| Crystal | Theory | Remark | Electron injection barrier [eV] |
|---|---|---|---|
| monolayer SnSe2 on Td-MoTe2 | ML-r2SCAN+rVV10 with HSE06 band edges | this method failed a lab check | 0.21 |
| 1L-TiS3 contacted by Cu(110) | ML-r2SCAN+rVV10 with HSE06 band edges | this method failed a lab check | 0.20 |
| 1L-WSSe (S side down) contacted by Al(111) | ML-r2SCAN+rVV10 with HSE06 band edges | this method failed a lab check | 0.38 |
| monolayer antimonene on Pb(111) | ML-r2SCAN+rVV10 with HSE06 band edges | this method failed a lab check | 0.64 |
| 1L-PbI2 contacted by Ag(100) | ML-r2SCAN+rVV10 with HSE06 band edges | this method failed a lab check | -0.25 |
| monolayer WSSe (S side down) on Ca2N | ML-r2SCAN+rVV10 with HSE06 band edges | this method failed a lab check | 0.49 |
| 1L-SnS contacted by HfN(100) | ML-r2SCAN+rVV10 with HSE06 band edges | this method failed a lab check | 0.52 |
| 1L-PtSe2 contacted by CoSi2(111) | ML-r2SCAN+rVV10 with HSE06 band edges | this method failed a lab check | 0.89 |
| 1L-WSSe (S side down) contacted by Zn(0001) | ML-r2SCAN+rVV10 with HSE06 band edges | this method failed a lab check | 0.37 |
| 1L-PdSe2 contacted by Ru(10-10) | ML-r2SCAN+rVV10 with HSE06 band edges | this method failed a lab check | 1.16 |
| 1L-Bi2Se3 contacted by MoSi2(110) | ML-r2SCAN+rVV10 with HSE06 band edges | this method failed a lab check | -0.78 |
| monolayer TiS3 on Td-MoTe2 | ML-r2SCAN+rVV10 with HSE06 band edges | this method failed a lab check | 0.35 |
| 1L-SnO contacted by RhTe2 | ML-r2SCAN+rVV10 with HSE06 band edges | this method failed a lab check | 2.22 |
| 1L-MoS2 contacted by Bi(01-12) | ML-r2SCAN+rVV10 with HSE06 band edges | this method failed a lab check | 0.35 |
| 1L-WSi2N4 contacted by Ru(10-10) | ML-r2SCAN+rVV10 with HSE06 band edges | this method failed a lab check | 0.64 |
| 1L-GaS contacted by Re(0001) | ML-r2SCAN+rVV10 with HSE06 band edges | this method failed a lab check | 0.67 |